A dilute Rh impurity in Pt was studied in ML-r2SCAN, where its E_sol relative to the pure solute element equals -0.20 eV. Within ML-r2SCAN+rVV10, the Cu3Au(111)–BAs(110) (zinc blende type) interface (remark: this method failed a lab check) is found to have a separation work of 1.88 J/m^2. amorphous Si62Al28C10 at 2.315 g/cm³ was studied in ML-r2SCAN+rVV10 (remark: a learned potential made the glass), where its Young modulus equals 122 GPa. Within ML-r2SCAN+rVV10, amorphous Si54Ge36K10 oxide (remark: a learned potential made the glass) is found to have a ΔE_form of -2.48 eV/atom. Within ML-r2SCAN, quasi-harmonic to first order, ScCr2B2 (space group I4mm) is found to have an average linear CTE at 300 K (r2SCAN) of 6.7 10⁻⁶/K. Within ML-r2SCAN with HSE06 band edges, a Dy-for-Zr substitution (Dy_Zr) in cubic OSZr (remark: further charges may be stable; 4f levels left out) is found to have a (0/−) CTL above the VBM of 0.25 eV. PbTi7O16 (space group P1) was studied in ML-r2SCAN, where its K0 equals 186 GPa. Within ML-r2SCAN, Cr2Cu5O10(100) surface (space group P-1) is found to have a surface energy per unit area of 0.49 J/m^2.